Learned estimates of DFT results for possibly hypothetical materials (not first-principles results)

ML-r2SCAN with HSE06 band edges run on rhombohedral Sc3BO6 [R-3, No. 148], interstitial B, in the growth that favours it most (remark: further charges may be stable) finished: energy of defect formation with the Fermi level at the gap centre = 1.1 eV
an ML model of the study of a defect (r2SCAN, against HSE06's band edges, with one trapped carrier's self-interaction removed) run on tetragonal BaO2 [I4/mmm, No. 139], Rb dopant on a Ba site (remark: further charges may be stable) finished: defect formation energy at mid-gap under the most favorable growth conditions = -0.4 eV
an ML model of the study of a defect (r2SCAN, against HSE06's band edges) run on triclinic Cu2InAlSeS3 [P1, No. 1], Sb dopant on a Se site (remark: further charges may be stable) finished: defect formation energy at mid-gap under the most favorable growth conditions = 1.4 eV
ML-r2SCAN with HSE06 band edges run on trigonal Pb2(BO3)Br [P321, No. 150], Li dopant on a Pb site, in the growth that favours it most (remark: further charges may be stable) finished: energy of defect formation with the Fermi level at the gap centre = 0.5 eV
an ML model of the study of a defect (r2SCAN, against HSE06's band edges) run on monoclinic BeP2 [C2/c, No. 15], C dopant on a P site (remark: further charges may be stable) finished: defect formation energy at mid-gap under the most favorable growth conditions = 1.7 eV
an ML model of the study of a defect (r2SCAN, against HSE06's band edges) run on tetragonal LiZn2InTe4 [I-4, No. 82], Na dopant on a Zn site (remark: further charges may be stable) finished: defect formation energy at mid-gap under the most favorable growth conditions = 0.5 eV
ML-r2SCAN with HSE06 band edges run on tetragonal CuAuAl2S4 [I-42m, No. 121], F dopant on a S site, in the growth that favours it most (remark: further charges may be stable) finished: energy of defect formation with the Fermi level at the gap centre = 1.9 eV
ML-r2SCAN with HSE06 band edges run on rhombohedral Na2SbNbO6 [R3, No. 146], O vacancy, in the growth that favours it most (remark: further charges may be stable) finished: energy of defect formation with the Fermi level at the gap centre = 0.8 eV
ML-r2SCAN+rVV10 with HSE06 band edges run on hexagonal MgSe [P63mc, No. 186], interstitial H, in the growth that favours it most (remark: further charges may be stable) finished: energy of defect formation with the Fermi level at the gap centre = 2.1 eV
an ML model of the study of a defect (r2SCAN, against HSE06's band edges) run on monoclinic BeSiAsP [Cc, No. 9], C dopant on a P site (remark: further charges may be stable) finished: defect formation energy at mid-gap under the most favorable growth conditions = 1.5 eV
ML-r2SCAN with HSE06 band edges run on monoclinic double perovskite Sr2CaMoO6, Li dopant on a Ca site, in the growth that favours it most (remark: further charges may be stable) finished: energy of defect formation with the Fermi level at the gap centre = 0.4 eV
an ML model of the study of a defect (r2SCAN, against HSE06's band edges) run on cubic Fe12GeO20 [I23, No. 197], interstitial Co (remark: further charges may be stable) finished: defect formation energy at mid-gap under the most favorable growth conditions = 0.7 eV